Surrogate-model predictions

| crystal | space group | system | theory | result |
|---|---|---|---|---|
| SiC | P63mc | Au hopping via vacancies, 4H, on C's site, paired with a vacancy of C, charge +1 | surrogate r2SCAN | long-range migration barrier 4.19 eV |
| MoS2 | P63/mmc | W migration by the interstitial mechanism, bulk 2H, charge +2 | ML-r2SCAN | activation energy for migration 1.32 eV |
| bixbyite Sc2O3 | - | interstitial F in charge state +1 | estimated r2SCAN | migration enthalpy 2.28 eV |
| MgO | - | diffusing Sb interstitials, q = +3, rock-salt | ML-predicted r2SCAN | diffusion barrier 2.06 eV |